Estimated by a model fitted to DFT

monoclinic HfO2 (P2_1/c), interstitial Cu atom neighboring W replacing Hf by ML-HSE06 (remark: shallow levels aren't counted) -> E(+2/+1) - E_VBM 3.24 eV
4H-SiC (P63mc), P on C's site next to Pd on Si's site by ML-HSE06 -> binding energy Eb for (P_C-Pd_Si)^{0} formed from P_C^{+1} + Pd_Si^{-1} (isolated defects minus complex) 0.97 eV